Values estimated by a neural network (not first-principles results):

Formula & Space group & Theory & m$_{h}$* [m_e] \\
\hline
monoclinic C$_{6}$H$_{5}$GaO$_{6}$P$_{2}$ & P2$_{1}$/c, No. 14 & ML-r²SCAN+rVV10 & 6.1 \\